Rough figures, taken from calculations and perturbed at random.

For a system consisting of the (Zr_Y–Vac_O) defect complex in cubic yttrium oxide, the approximate r2SCAN transition level above valence band (+3/+2) is 2.0 eV.
For the (C_N–O_N) defect complex in hexagonal boron nitride, the transition level above valence band (+1/0) at the approximate r2SCAN level of theory is about 0.8 eV.
Property: transition level above valence band (0/-1); system: the (Hf_Al–Vac_N) defect complex in w-aluminum nitride; approximate r2SCAN value: about 3.78 eV.
At the approximate r2SCAN level, the transition level above valence band (0/-1) for S on P's site next to a vacancy of In in zinc-blende InP (F-43m) (remark: S_P–v_In can rearrange into a lower defect) is 0.12 eV.
